compound  space group  method  lowest plasma frequency [eV]
Sc2Mn3V4P14Pt9  P-6m2  ML-r2SCAN meta-GGA  1.31
ONi2Al2  P4/nmm  ML-r2SCAN meta-GGA  2.27